Machine-learning estimates for known or invented materials

ML-r²SCAN run on Ni2Sb2O7 (Fd-3m), at 300 kelvin finished: lattice thermal diffusivity = 2.52 mm²/s
ML-r²SCAN run on CaBiAlO4 (I4mm), at 300 K finished: lattice thermal diffusivity = 1.81 mm²/s
ML-r²SCAN run on SrCuCrS3 (P21/m), at 300 kelvin finished: lattice thermal diffusivity = 1.47 mm²/s
ML-r2SCAN+U run on LiGa2BiMo3O12 (P21/m), at 300 K finished: lattice thermal diffusivity = 1.03 mm²/s
ML-r²SCAN run on SrAlF5 (strontium aluminum fluoride) (P21/c), at 300 kelvin finished: lattice thermal diffusivity = 0.71 mm²/s
ML-r2SCAN+U run on MgMnTi2O6 (R3), at 300 kelvin finished: lattice thermal diffusivity = 2.85 mm²/s
ML-r2SCAN+rVV10 run on Fr4RaSr2CaBi4 (Pmn21), at 300 kelvin finished: lattice thermal diffusivity = 0.43 mm²/s
ML-r²SCAN run on Mg2Al2Ge2As3P3 (P21), at 300 kelvin finished: lattice thermal diffusivity = 11.6 mm²/s
ML-r²SCAN run on YOF (R-3m), at 300 K finished: lattice thermal diffusivity = 2.97 mm²/s
ML-r2SCAN+rVV10 run on RbDy2CuSe4 (Cmcm), at 300 kelvin finished: lattice thermal diffusivity = 1.48 mm²/s
ML-r²SCAN run on CsHg2F5 (Immm), at 300 kelvin finished: lattice thermal diffusivity = 0.47 mm²/s
ML-r²SCAN run on MgCdSn2(SO4)6 (R3), at 300 K finished: lattice thermal diffusivity = 0.51 mm²/s
ML-r2SCAN+rVV10 run on NbSnHSeS2 (Pm), at 300 kelvin finished: lattice thermal diffusivity = 2.06 mm²/s
ML-r²SCAN run on Ba3SrCa4Mg8Ge8 (Pmmn), at 300 K finished: lattice thermal diffusivity = 1.28 mm²/s
ML-r2SCAN+rVV10 run on NaMgInSe3 (Cm), at 300 kelvin finished: lattice thermal diffusivity = 1.43 mm²/s
ML-r2SCAN+U run on MnSn(BiO3)2 (R-3), at 300 K finished: lattice thermal diffusivity = 0.80 mm²/s